calcium (Ca) (Im-3m, cubic), Si as a dilute alloying solute / ML-r2SCAN / heat of solution from its element: -0.4 eV
Be4Cr2WB4 (I4/mmm, tetragonal), Cr–W exchange defect, charge: 0 / ML-r2SCAN / energy to exchange two nearby atoms: 0.0 eV
NiAl(110)/Ti-ended 211 MAX-type Ti2SnC(0001) interface / ML-r²SCAN+rVV10 (remark: this method failed a lab check) / work of separation: 4.2 J/m²
ThBaCs2Se4 (P2/m, monoclinic) / ML-r²SCAN+rVV10 / shear modulus: 17 GPa
Au6Mo2B (P-62m, hexagonal) / ML-r2SCAN / predicted band gap: 0.0 eV
a-Mg0.8Ca0.2S/4H-SiC stack / ML-r²SCAN with hybrid band edges (remark: a learned potential made the glass; this method failed a lab check) / electron barrier: 0.2 eV
interface of InAlP (31.25% In) with AlGaAs (37.5% Al) on a (001) In0.1875Al0.25Ga0.5625As0.4375P0.5625 substrate / ML-HSE06 with spin–orbit coupling (remark: this method failed a lab check) / hole barrier from the first layer into the second: -0.7 eV
Ti2MgN3 (I4/mmm, tetragonal) / ML-r2SCAN / plasma frequency: 4.6 eV
V5Si (Cmmm), Si and V on each other's sites, charge: 0 / ML-r2SCAN / energy to exchange two nearby atoms: 0.1 eV
Bi4CaSr2RaFr4 (Pmn2_1, orthorhombic) / ML-r²SCAN+rVV10 / electron effective mass: 0.16 m_e
amorphous AlLuN2 on GaN / ML-r²SCAN with hybrid band edges (remark: a learned potential made the glass; this method failed a lab check) / electron barrier: 0.6 eV
Hf6Sb2O (C2/m, monoclinic), (001)-oriented surface / ML-r2SCAN / work function: 3.7 eV
WGa3Cr3KBr3F9 (P-1, triclinic) / ML-r²SCAN+U / electron effective mass: 3 m_e
MnAgO2 (Cmcm, orthorhombic), (001)-oriented surface, from the bulk band edges / ML-r²SCAN+U / ionization potential: 4.9 eV
R-3c Zr3O(11-23) on Pnma GdScO3(001) / ML-r²SCAN+rVV10 with HSE06 band edges (remark: this method failed a lab check; 4f levels left out) / electron barrier: 2.1 eV
amorphous germanium-arsenic-selenium (55 at.% Ge, 15 at.% As and 30 at.% Se) / ML-r²SCAN+rVV10 (remark: a learned potential made the glass) / Young's modulus: 44 GPa
Ti7MnCa5Ba3O24 (Cm, monoclinic) / ML-r²SCAN+U / predicted band gap: 2.0 eV
a-Ti-Si-W-O (cation ratio Ti:Si:W = 45:33:22) / ML-r²SCAN+rVV10 (remark: a learned potential made the glass) / density: 3.8 g/cm³
MgCuSiSe3 (Cm, monoclinic), for T = 300 K / ML-r2SCAN / isotopically pure lattice thermal conductivity: 4 W/(m K)
AsOF (Cmcm, orthorhombic) / ML-r2SCAN (remark: without LO-TO splitting) / highest zone-center phonon: 762 cm-1
NbN(100)/monolayer WSi2N4 junction / ML-r²SCAN+rVV10 / unrelaxed work of separation: 0.6 J/m²
P4/mmm NbRu(110) on Pnma YF3(010) / ML-r²SCAN+rVV10 (remark: this method failed a lab check) / work of separation: 0.9 J/m²
Mo(110)/spinel-type ZnAl2O4(001) interface / ML-r²SCAN+rVV10 (remark: this method failed a lab check) / work of separation: 1.3 J/m²
a-ZrO2–crystalline HfNbN2 interface / ML-r2SCAN (remark: a learned potential made the glass) / unrelaxed work of separation: 1.8 J/m²